# Surrogate-model predictions

Interstitial Ni in CaGeTe2 in Pm was studied in an ML model of the study of a defect (r²SCAN+rVV10, against HSE06's band edges) (remark: further charges may be stable), where its defect formation energy at mid-gap under the most favorable growth conditions equals 1.3 eV.
Br_O in BaSc2Si3O10 in P21/m (in the growth environment that most promotes this defect) was studied in ML-r²SCAN with HSE06 band edges (remark: further charges may be stable), where its formation energy ΔEf with the Fermi level at the center of the bandgap equals 1.8 eV.
Tb_Cd in LaNd2Nb3Cd6N12 in Pmn21 (in the growth environment that most promotes this defect) was studied in ML-r²SCAN with HSE06 band edges (remark: further charges may be stable), where its formation energy ΔEf with the Fermi level at the center of the bandgap equals 0.5 eV.
P_O in Hf7SiO16 in Immm was studied in an ML model of the study of a defect (r²SCAN, against HSE06's band edges) (remark: further charges may be stable), where its defect formation energy at mid-gap under the most favorable growth conditions equals 3.2 eV.
Within an ML model of the study of a defect (r²SCAN, against HSE06's band edges, with one trapped carrier's self-interaction removed), Zn_i in ordered Ga0.5Al1.5O3 in P-1 (remark: further charges may be stable) is found to have a defect formation energy at mid-gap under the most favorable growth conditions of 3.4 eV.
Within ML-r²SCAN with HSE06 band edges, H_i in SnO2 (tin dioxide) in P42/mnm (in the growth environment that most promotes this defect) (remark: further charges may be stable) is found to have a formation energy ΔEf with the Fermi level at the center of the bandgap of -0.5 eV.
Na_Sr in Sr2RhTaO6 in P21/c was studied in an ML model of the study of a defect (r²SCAN, against HSE06's band edges, with one trapped carrier's self-interaction removed) (remark: further charges may be stable), where its defect formation energy at mid-gap under the most favorable growth conditions equals 0.1 eV.
Within ML-r²SCAN with HSE06 band edges, Sb on Mg's site in Mg2NF in I41/amd (in the growth that favours it most) (remark: further charges may be stable) is found to have a formation energy ΔEf with the Fermi level at the center of the bandgap of 2.9 eV.
Within ML-r²SCAN with HSE06 band edges, V_Ga in GaScP2 in R3m (in the growth environment that most promotes this defect) (remark: further charges may be stable) is found to have a formation energy ΔEf with the Fermi level at the center of the bandgap of 2.4 eV.
Within ML-r²SCAN with HSE06 band edges, Ge_Bi in ScBiO3 in Pnma (in the growth environment that most promotes this defect) (remark: further charges may be stable) is found to have a formation energy ΔEf with the Fermi level at the center of the bandgap of 1.8 eV.
Within ML-r²SCAN with HSE06 band edges, F_i in AlSeF in P4/nmm (in the growth environment that most promotes this defect) (remark: further charges may be stable) is found to have a formation energy ΔEf with the Fermi level at the center of the bandgap of 1.8 eV.
Within ML-r²SCAN with HSE06 band edges, S_Se in Cd6Se5S in P63/mmc (in the growth environment that most promotes this defect) (remark: further charges may be stable) is found to have a formation energy ΔEf with the Fermi level at the center of the bandgap of 0.0 eV.